amorphous Se87Ge13 oxide
functional: ML-r2SCAN+rVV10
remark: a learned potential made the glass
mass density: 4.15 g cm⁻³

(SnO2)0.718(Nb2O5)0.173(Y2O3)0.071(La2O3)0.038 glass
functional: ML-r2SCAN+rVV10
remark: a learned potential made the glass
mass density: 5.89 g cm⁻³

amorphous Hf32Zr32Al31Mo5 oxide
functional: ML-r2SCAN+rVV10
remark: a learned potential made the glass
mass density: 6.31 g cm⁻³

glassy Mo66W22Fe12
functional: ML-r2SCAN
remark: a learned potential made the glass
mass density: 11.86 g cm⁻³

(P2O5)0.462(TiO2)0.462(Sc2O3)0.077 glass
functional: ML-r2SCAN+rVV10
remark: a learned potential made the glass
mass density: 2.96 g cm⁻³

Ge26Si18Sb15Se41 glass
functional: ML-r2SCAN+rVV10
remark: a learned potential made the glass
mass density: 4.40 g cm⁻³

(TiO2)0.772(La2O3)0.087(HfO2)0.141 glass
functional: ML-r2SCAN+rVV10
remark: a learned potential made the glass
mass density: 5.18 g cm⁻³

(SnO2)0.453(SiO2)0.243(In2O3)0.105(ZrO2)0.199 glass
functional: ML-r2SCAN+rVV10
remark: a learned potential made the glass
mass density: 5.50 g cm⁻³

glassy Co69Si16P15
functional: ML-r2SCAN
remark: a learned potential made the glass
mass density: 7.59 g cm⁻³

glassy Co59W38Ni3
functional: ML-r2SCAN
remark: a learned potential made the glass
mass density: 13.98 g cm⁻³

(GeO2)0.58(TiO2)0.42 glass
functional: ML-r2SCAN+rVV10
remark: a learned potential made the glass
mass density: 3.79 g cm⁻³

amorphous Mg33In29Sn28W10 oxide
functional: ML-r2SCAN+rVV10
remark: a learned potential made the glass
mass density: 5.99 g cm⁻³